ML estimates for real and hypothetical materials:

Rh2O3(II)-type Ga2O3, S on the O site, at the allowed chemical potentials that minimize its formation energy by ML-r²SCAN with HSE06 band edges (remark: further charges may be stable) → formation energy with the Fermi level at midgap 2.7 eV
Sc2Si2O7 (space group Fd-3m), F on the O site, at the allowed chemical potentials that minimize its formation energy by ML-r²SCAN with HSE06 band edges (remark: further charges may be stable) → formation energy with the Fermi level at midgap -0.2 eV
Ba3SrTi4O12 (space group I4mm), Si on the Ti site by an ML model of the study of a defect (r²SCAN, against HSE06's band edges, with one trapped carrier's self-interaction removed) (remark: further charges may be stable) → formation energy of the defect with the Fermi level at mid-gap, under growth conditions that favour it 1.0 eV
BeGeAs2 (space group I-42d), Ge on Be's site, in the growth that favours it most by ML-r²SCAN with HSE06 band edges (remark: further charges may be stable) → formation energy with the Fermi level at midgap 1.3 eV
BeZnSi2As4 (space group I-4), Ga on Si's site by an ML model of the study of a defect (r²SCAN, against HSE06's band edges) (remark: further charges may be stable) → formation energy of the defect with the Fermi level at mid-gap, under growth conditions that favour it -0.3 eV
zinc-blende AlSb, B interstitial by an ML model of the study of a defect (r²SCAN, against HSE06's band edges, with one trapped carrier's self-interaction removed) (remark: further charges may be stable) → formation energy of the defect with the Fermi level at mid-gap, under growth conditions that favour it 3.9 eV
Na3AgO2 (space group Ibam), F on the O site, at the allowed chemical potentials that minimize its formation energy by ML-r²SCAN with HSE06 band edges (remark: further charges may be stable) → formation energy with the Fermi level at midgap 1.8 eV
BaGaAlTe4 (space group P4/nbm), K on the Ba site, at the allowed chemical potentials that minimize its formation energy by ML-r²SCAN+rVV10 with HSE06 band edges (remark: further charges may be stable) → formation energy with the Fermi level at midgap 0.2 eV
CuHg2AlSe4 (space group I-4), interstitial Mg by an ML model of the study of a defect (r²SCAN, against HSE06's band edges) (remark: further charges may be stable) → formation energy of the defect with the Fermi level at mid-gap, under growth conditions that favour it 1.1 eV
SiSeS (space group P21/c), As on the Si site, at the allowed chemical potentials that minimize its formation energy by ML-r²SCAN+rVV10 with HSE06 band edges (remark: further charges may be stable) → formation energy with the Fermi level at midgap 1.1 eV
SrZnPF (space group P4/nmm), Fe on the Zn site, at the allowed chemical potentials that minimize its formation energy by ML-r²SCAN with HSE06 band edges (remark: further charges may be stable) → formation energy with the Fermi level at midgap 0.4 eV
Gd3BiO6 (space group R-3m), vacant Gd site, at the allowed chemical potentials that minimize its formation energy by ML-r²SCAN+rVV10 with HSE06 band edges (remark: further charges may be stable) → formation energy with the Fermi level at midgap -0.5 eV